Approximate values from a learned model for materials that may not exist (not simulated directly).

Compound; Symmetry; Theory; Remark; Estimated band gap [eV]
HoMgAgSe3; P42/nnm; ML-HSE06 hybrid DFT; 4f levels left out; 1.7